These calculated values have been blurred a little, so none is exact

1. monoclinic gallium oxide, nearest-neighbor Al_Ga–Be_Ga pair: approximate DFT-HSE06 E_bind (energy released on pairing) for EF = Ev + Eg/2 -0.41 eV
2. germanium, nearest-neighbor In_Ge–In_Ge pair: approximate DFT-HSE06 acceptor ionization energy (0/-1) 0.8 eV
3. m-zirconia, nearest-neighbor Sr_Zr–F_i pair: approximate DFT-HSE06 (remark: Sr_Zr–F_i(-1) can rearrange into a lower defect; the host may rearrange around Sr_Zr–F_i(-1); Sr_Zr–F_i can rearrange into a lower defect) charge-state transition level (-1/-3) referenced to the VBM 2.78 eV
4. gallium nitride, nearest-neighbor Sn_Ga–V_Ga pair: approximate DFT-HSE06 E_bind (energy released on pairing) for (Sn_Ga–V_Ga)′ formed from Sn_Ga• + V_Ga′′ 1 eV
5. InGaZnO4 (P2/m), W on In's site next to a vacancy of Zn, an ordered alloy: approximate DFT-HSE06 (remark: the host may rearrange around v_Zn(0)) E_bind (energy released on pairing) for neutral defects 4.91 eV
6. cubic yttrium oxide (Ia-3, cubic), nearest-neighbor Si_Y–V_O pair: approximate DFT-HSE06 E_bind (energy released on pairing) for (Si_Y–V_O)′ formed from Si_Y′ + V_O× 0.79 eV
7. zinc-blende GaP (F-43m), Si on Ga's site next to a vacancy of Ga: approximate DFT-HSE06 (remark: Si_Ga–v_Ga can rearrange into a lower defect; v_Ga can rearrange into a lower defect) E_bind (energy released on pairing) for neutral defects 1.97 eV
8. Si3N4 (P63/m), Ge migration by the interstitial mechanism, β-phase, charge +2: approximate DFT-HSE06 barrier to migration in the [0 0 1] direction 0.52 eV